Estimates, from a fitted model

Table. ML-estimated band-gap energy [eV].
CoO<sub>2</sub>(SN)<sub>2</sub>: 2.76
Li<sub>0.4</sub>Na<sub>0.6</sub>InSe<sub>2</sub>: 2.58
Mg0.92Zn0.08Cu2O3: 1.10
Zn3PbCl6O20: 5.93
MnAl2P2O7: 5.22
K<sub>2</sub>PtO<sub>3</sub>: 1.39
K<sub>2</sub>Er<sub>2</sub>Zn<sub>3</sub>Ga<sub>2</sub>Te<sub>10</sub>: 1.38
VMo3S8: 1.15
K<sub>0.99</sub>Na<sub>0.01</sub>AuI<sub>4</sub>O<sub>12</sub>: 2.64
Ga<sub>0.52</sub>CuAl<sub>0.48</sub>Se<sub>2</sub> (space group I-42d): 2.08
CuAl<sub>0.3</sub>Cr<sub>0.7</sub>O<sub>2</sub>: 3.08
RbTbP<sub>4</sub>: 1.28
Zn<sub>3</sub>V<sub>1.5</sub>P<sub>0.5</sub>O<sub>8</sub>: 3.13
AlTe<sub>2</sub>Tl (space group I4/mcm): 1.25
BiMnV<sub>0.97</sub>I<sub>0.03</sub>O<sub>5</sub>: 1.85
Rb<sub>3</sub>Na<sub>3</sub>Fe<sub>9</sub>SbS<sub>19</sub>: 0.94
Li<sub>0.13</sub>Ag<sub>0.87</sub>GaSe<sub>2</sub>: 1.87
Cs2S8Sn3Zn: 2.77
EuBaAgS3: 1.78
Ag0.02Li2.98ErN6O18: 4.18
Ba2Ga0.06In0.94BiSe5: 1.82
Mn<sub>0.05</sub>Fe<sub>0.95</sub>Sb<sub>2</sub>O<sub>4</sub>: 1.96
Li<sub>3</sub>Zn(BO<sub>2</sub>)<sub>5</sub>: 4.69
Co<sub>2.72</sub>Sb<sub>0.28</sub>O<sub>4</sub>: 1.83